Surrogate-model predictions

According to ML-predicted r2SCAN+rVV10, a film of Im-3m Cr(110) on F-43m ZnTe(110) (remark: this method failed a lab check: work of separation) has a work of separation (WoS) of 1.78 J/m^2.

According to ML-predicted r2SCAN+rVV10, a film of P6/mmm LaGa₂(0001) on Fm-3m Rh(110) has a work of separation (WoS) of 4.04 J/m^2.

According to ML-predicted r2SCAN+rVV10, P21/m TiS3(10-1) on F-43m BAs(110) has a work of separation (WoS) of 0.9 J/m^2.

At the ML-predicted r2SCAN+rVV10 level, Pnma Cr3C2(001) on Fm-3m LiF(100) (remark: this method failed a lab check: work of separation) shows a work of separation (WoS) of 0.87 J/m^2.

According to ML-predicted r2SCAN+rVV10, a film of Pm-3n Mo₃Si(100) on Pm-3m Ni₃Si(100) has a work of separation (WoS) of 5.39 J/m^2.

According to ML-predicted r2SCAN+rVV10, F-43m BeS(110) on R-3m LiCoO2(0001) has a work of separation (WoS) of 0.52 J/m^2.

According to ML-predicted r2SCAN+rVV10, a film of I-42m Ag₂BaGeS₄(110) on P-1 In₄Sn₃O₁₂(100) has a work of separation (WoS) of 1.4 J/m^2.

According to ML-predicted r2SCAN+rVV10, a film of R-3c Zr₃O(0001) on Cmcm SrSn(010) has a work of separation (WoS) of 1.43 J/m^2.

According to ML-predicted r2SCAN+rVV10, a film of P4/mmm TiAlN₂(001) [rock salt (100)] on Pbcn Rh₂O₃(100) (remark: this method failed a lab check: work of separation) has a work of separation (WoS) of 3.42 J/m^2.

At the ML-predicted r2SCAN+rVV10 level, a film of P6₃/m Nb₃Se₄(10-10) on P4₁32 Ta₃Al₂C(100) shows a work of separation (WoS) of 2.34 J/m^2.

At the ML-predicted r2SCAN+rVV10 level, Ni(111) on Ti2N(110) (anti-rutile structure) (remark: this method has passed no lab check, and failed one on pairs that react) shows an interfacial cleavage energy of 3.87 J/m^2.

At the ML-predicted r2SCAN+rVV10 level, Pnma ZrGe(110) on P6/mmm TaB2(0001) shows a work of separation (WoS) of 3.59 J/m^2.

At the ML-predicted r2SCAN+rVV10 level, Rh(001) on MoSi₂(001) (remark: this method has passed no lab check, and failed one on pairs that react) shows an interfacial cleavage energy of 5.53 J/m^2.

At the ML-predicted r2SCAN+rVV10 level, a film of P6₂22 TaGe₂(0001) on Immm CsO(010) (remark: this method failed a lab check: work of separation) shows a work of separation (WoS) of 1.09 J/m^2.

According to ML-predicted r2SCAN+rVV10, a film of I4/mmm Y₂BiO₂(101) on Pm-3n V₃Sb(110) has a work of separation (WoS) of 2.86 J/m^2.

According to ML-predicted r2SCAN+rVV10, Fm-3m LaH2(111) on Pm-3m Pd3Sn(100) has a work of separation (WoS) of 2.9 J/m^2.

According to ML-predicted r2SCAN+rVV10, a film of I4/mmm In(001) on I4/mmm Dy₂O₂Te(101) (remark: this method failed a lab check: work of separation) has a work of separation (WoS) of 0.76 J/m^2.

At the ML-predicted r2SCAN+rVV10 level, P6/mmm ThIr5(0001) on P-3m1 Pr2O2Se(0001) (remark: this method failed a lab check: work of separation) shows a work of separation (WoS) of 2.05 J/m^2.

At the ML-predicted r2SCAN+rVV10 level, a film of Fm-3m Ir₂P(111) on I4/m Ti₅Se₄(100) shows a work of separation (WoS) of 1.81 J/m^2.

According to ML-predicted r2SCAN+rVV10, P4/mmm MnPt(101) on R-3m Ti5Al2C3(0001) has a work of separation (WoS) of 4.26 J/m^2.

At the ML-predicted r2SCAN+rVV10 level, P63/mmc Mg(0001) on P-3m1 SrMg2Sb2(0001) (remark: this method failed a lab check: work of separation) shows a work of separation (WoS) of 0.68 J/m^2.

According to ML-predicted r2SCAN+rVV10, a film of C2/m HgCdO₂(11-1) on Fd-3m C(111) has a work of separation (WoS) of 2.11 J/m^2.

At the ML-predicted r2SCAN+rVV10 level, Im-3m Li(110) on I4/mcm Cr5B3(101) shows a work of separation (WoS) of 2.67 J/m^2.

According to ML-predicted r2SCAN+rVV10, a film of Pm-3m NiAl(110) on R-3m Sr₂NI(0001) (remark: this method failed a lab check: work of separation) has a work of separation (WoS) of 0.22 J/m^2.